Properties predicted by machine learning for known or invented materials (not calculations):

fluorite-structured PbF₂ (111) with a Ta (110) overlayer
functional: ML-r2SCAN+rVV10
remark: this method failed a lab check
work of adhesion (at most twice the metal's surface energy): 1.40 J/m²

sinoite-structured Si₂N₂O (010) with a Mo (110) overlayer
functional: ML-r2SCAN+rVV10
remark: this method failed a lab check
work of adhesion (at most twice the metal's surface energy): 2.83 J/m²